A fitted model's guesses

ML-DFT (r2SCAN) predicts that largely disordered PtZr/amorphous HfO₂ (remark: a learned potential made the glass; this method failed a lab check) has an EWF of 3.7 eV. ML-DFT (r2SCAN) predicts that Ru3Zn on amorphous SiO2 (remark: a learned potential made the glass; this method failed a lab check) has an EWF of 4.2 eV. ML-DFT (r2SCAN) gives Re₃Mn/amorphous ZrO₂, with 2 O/nm² at the interface (remark: a learned potential made the glass; this method failed a lab check) an EWF of 4.3 eV. ML-DFT (r2SCAN) gives crystalline VC/amorphous Al₂O₃ (remark: a learned potential made the glass; this method failed a lab check) an EWF of 4.4 eV. ML-DFT (r2SCAN) gives largely disordered La3Ir on amorphous Al2O3 (remark: a learned potential made the glass; this method failed a lab check) an EWF of 3.2 eV. ML-DFT (r2SCAN) predicts that Ru₃Tl/amorphous Al₂O₃, with 2 O/nm² at the interface (remark: a learned potential made the glass; this method failed a lab check) has an EWF of 4.7 eV. ML-DFT (r2SCAN) gives crystalline Tc₃Ta/amorphous ZrO₂, with 4.5 O/nm² at the interface (remark: a learned potential made the glass; this method failed a lab check) an EWF of 4.3 eV. ML-DFT (r2SCAN) predicts that crystalline V3Al on amorphous Al2O3 with 7 O/nm² between them (remark: a learned potential made the glass; this method failed a lab check) has an EWF of 4.0 eV. ML-DFT (r2SCAN) gives Ta3Ru on amorphous ZrO2 (remark: a learned potential made the glass; this method failed a lab check) an EWF of 4.0 eV. ML-DFT (r2SCAN) gives crystalline Hf3WN4 on amorphous Al2O3 with 7 O/nm² between them (remark: a learned potential made the glass; this method failed a lab check) an EWF of 4.8 eV. ML-DFT (r2SCAN) gives Al3V on amorphous Al2O3 (remark: a learned potential made the glass; this method failed a lab check) an EWF of 3.7 eV. ML-DFT (r2SCAN) predicts that Hf₃Re/amorphous SiO₂ (remark: a learned potential made the glass; this method failed a lab check) has an EWF of 3.6 eV.